Machine-learning estimates, not calculations

crystal; functional; remark; work of separation [J/m²]
rhombohedral IrF3(01-12) on top of rhombohedral Cr2O3(01-12); surrogate r2SCAN+rVV10; -; 1.9
Fd-3m YRh2(100) on P-42m AgIn5Se8(001); surrogate r2SCAN+rVV10; this method failed a lab check: work of separation; 2.1
tetragonal Ti2N(111) on top of hexagonal SrAg5(10-10); surrogate r2SCAN+rVV10; -; 2.3
orthorhombic KAuO2(010) on top of cubic NaCl(110); surrogate r2SCAN+rVV10; -; 0.2
cubic ScAs(100) on top of cubic ZrB12(100); surrogate r2SCAN+rVV10; -; 2.2
cubic PbS(100) on top of rhombohedral RbTmO2(0001); surrogate r2SCAN+rVV10; -; 0.3
TaN(10-11) [P-62m] on top of orthorhombic AlGaN2(100) [wurtzite (11-20)]; surrogate r2SCAN+rVV10; this method failed a lab check: work of separation; 2.4
film of Fe(110) on GaN(10−10); surrogate r2SCAN+rVV10; this method failed its lab check; 2.8